Throughout this document, values are a machine-learned model's estimates of what the named functional would produce, not calculations or measurements. Some random noise has been added.

If ML-estimated r2SCAN meta-GGA is used for one sulfur atom in an interstitial position in the interfacial region of Sr5Ge3/Ge(110) (remark: an idealized interface), the resulting interface segregation energy is about -4.1 eV.
For an interface between TaGe2 and Si(001) containing an interstitial sodium atom (remark: an idealized interface), we find the ML-estimated r2SCAN meta-GGA interface segregation energy to be -1.64 eV.
ML-estimated r2SCAN meta-GGA puts the interfacial dopant segregation energy for interstitial nickel in the interfacial region of FeGe (FeSi type)/Ge(001) (remark: an idealized interface) at -1.90 eV.
If ML-estimated r2SCAN meta-GGA is used for a single chromium interstitial at the junction of TiAl2 and Si(001) (remark: an idealized interface), the resulting interfacial segregation energy is -2.5 eV.
For indium on a host lattice site at the interface of Ge(111) with an overlayer of WGe2 (MoSi2 type) (remark: an idealized interface), ML-estimated r2SCAN meta-GGA gives the segregation energy per dopant atom as -0.8 eV.
In this work, the segregation energy (final minus initial energy as the dopant leaves the semiconductor interior for the best interface site) for an extra hydrogen atom between lattice sites sitting between the La5Si3 film and the Ge(111) surface (remark: an idealized interface) at the ML-estimated r2SCAN meta-GGA level is about -1.28 eV.
ML-estimated r2SCAN meta-GGA predicts the segregation energy (best interface site versus semiconductor bulk, negative values favour pile-up) for gallium on the Si sublattice at the interface that Si(001) forms with Bi (remark: an idealized interface) to be about -1.0 eV.
Density functional theory with ML-estimated r2SCAN meta-GGA puts the segregation energy for the Os (hcp)/Ge(001) interface with substitutional tellurium (remark: an idealized interface) at -1.8 eV.
ML-estimated r2SCAN meta-GGA predicts the interface segregation energy for one selenium atom in place of a host Si atom at the interface of Mo3Si on Si(110) (remark: an idealized interface) to be -2.1 eV.
Method: ML-estimated r2SCAN meta-GGA; property: interface segregation energy (lowest-energy interface site minus semiconductor bulk site); structure: the carbon-on-Ge substitution at the interface between Os and Ge(111) (remark: an idealized interface); value: -0.45 eV.
Q: What is the ML-estimated r2SCAN meta-GGA minimum segregation energy (interface minus semiconductor interior, at the most favourable site) for carbon at a site normally held by Si located at the Si(001)/BeAu boundary (remark: an idealized interface)? A: about -0.61 eV.
With exchange and correlation described by ML-estimated r2SCAN meta-GGA, the segregation energy (best interface site versus semiconductor bulk, negative values favour pile-up) for substitutional arsenic in the interfacial region of MoNi3/Si(110) (remark: an idealized interface) is -0.5 eV.
In the ML-estimated r2SCAN meta-GGA description of an extra chromium atom between lattice sites sitting between the YSb film and the Ge(001) surface (remark: an idealized interface), the minimum segregation energy (interface minus semiconductor interior, at the most favourable site) is -1.5 eV.
Result for an extra fluorine atom between lattice sites where Pd meets SiGe(001) (remark: an idealized interface), ML-estimated r2SCAN meta-GGA level, interfacial dopant segregation energy: -0.7 eV.
With exchange and correlation described by ML-estimated r2SCAN meta-GGA, the energy of segregation (dopant at the optimal interface site minus dopant in the semiconductor) for one zirconium atom in an interstitial position at the interface that Si(110) forms with HfGe2 (remark: an idealized interface) is -1.6 eV.
